Estimated by a model fitted to DFT

ML-r²SCAN+rVV10 predicts that P6₃/mmc PdTe (0001)/Fm-3m BaTe (100) (remark: this method failed a lab check: work of separation) has a work of separation W_sep of 0.81 J/m².

ML-r²SCAN+rVV10 gives Fm-3m HfO₂ (111)/R-3m KLaTe₂ (0001) a work of separation W_sep of 0.26 J/m².

ML-r²SCAN+rVV10 gives Fd-3m LaNi₂ (100)/I4/mmm Ca₂ZnN₂ (001) (remark: this method failed a lab check: work of separation) a work of separation W_sep of 1.77 J/m².

ML-r²SCAN+rVV10 gives Pnma YCrO₃ (100)/Pm-3m CsAu (110) a work of separation W_sep of 0.92 J/m².